Q: What does ML-r²SCAN+rVV10 give for ML MoSSe (Se side down) supported on vanadium disulfide?
A: The rigid work of separation is 0.35 J m⁻².

Task: estimate the ML-r²SCAN+rVV10 result for monolayer α-In2Se3 (octahedral In down) on Y(0001).
Answer: rigid work of separation 6.05 J m⁻²

Task: estimate the ML-r²SCAN+rVV10 result for monolayer BiOBr on Rh(110).
Answer: rigid work of separation 0.84 J m⁻²

Task: estimate the ML-r²SCAN+rVV10 result for ML tin selenide supported on vanadium ditelluride.
Answer: rigid work of separation 0.37 J m⁻²

Task: estimate the ML-r²SCAN+rVV10 result for ML bismuth oxychloride supported on Pt₃Sn (111).
Answer: rigid work of separation 0.34 J m⁻²

Task: estimate the ML-r²SCAN+rVV10 result for ML palladium disulfide supported on zirconium ditelluride.
Answer: rigid work of separation 0.26 J m⁻²

Task: estimate the ML-r²SCAN+rVV10 result for ML antimonene supported on tantalum nitride (100).
Answer: rigid work of separation 2.28 J m⁻²

Task: estimate the ML-r²SCAN+rVV10 result for monolayer ZrSe3 on Td-MoTe2.
Answer: rigid work of separation 0.31 J m⁻²

Q: What does ML-r²SCAN+rVV10 give for monolayer GaSe on Mo(100)?
A: The rigid work of separation is 4.06 J m⁻².

Q: What does ML-r²SCAN+rVV10 give for monolayer GeS on Ir(111)?
A: The rigid work of separation is 2.16 J m⁻².

Q: What does ML-r²SCAN+rVV10 give for ML tin diselenide supported on vanadium diselenide?
A: The rigid work of separation is 0.25 J m⁻².

Q: What does ML-r²SCAN+rVV10 give for monolayer Bi2Te3 on Pt3Sn(111)?
A: The rigid work of separation is 1.13 J m⁻².

Q: What does ML-r²SCAN+rVV10 give for ML α-In₂Se₃ (octahedral indium down) supported on vanadium nitride (100)?
A: The rigid work of separation is 0.75 J m⁻².

Q: What does ML-r²SCAN+rVV10 give for monolayer BiOCl on Pb(111)?
A: The rigid work of separation is 0.29 J m⁻².

Q: What does ML-r²SCAN+rVV10 give for ML molybdenum diselenide supported on palladium ditelluride?
A: The rigid work of separation is 0.29 J m⁻².

Task: estimate the ML-r²SCAN+rVV10 result for monolayer HfSe2 on Mo(110).
Answer: rigid work of separation 1.57 J m⁻²

Task: estimate the ML-r²SCAN+rVV10 result for monolayer InSe on ZrC(100).
Answer: rigid work of separation 0.48 J m⁻²

Q: What does ML-r²SCAN+rVV10 give for ML bismuth oxybromide supported on indium (001)?
A: The rigid work of separation is 0.29 J m⁻².

Task: estimate the ML-r²SCAN+rVV10 result for ML MoSi₂N₄ supported on Pt₃Sn (111).
Answer: rigid work of separation 0.47 J m⁻²

Task: estimate the ML-r²SCAN+rVV10 result for ML tin selenide supported on platinum (111).
Answer: rigid work of separation 1.91 J m⁻²

Task: estimate the ML-r²SCAN+rVV10 result for ML platinum ditelluride supported on platinum (111).
Answer: rigid work of separation 1.79 J m⁻²

Q: What does ML-r²SCAN+rVV10 give for ML palladium diselenide supported on titanium nitride (110)?
A: The rigid work of separation is 2.72 J m⁻².

Task: estimate the ML-r²SCAN+rVV10 result for ML bismuth telluride supported on molybdenum (111).
Answer: rigid work of separation 2.90 J m⁻²

Task: estimate the ML-r²SCAN+rVV10 result for ML bismuth telluride supported on ruthenium (0001).
Answer: rigid work of separation 1.90 J m⁻²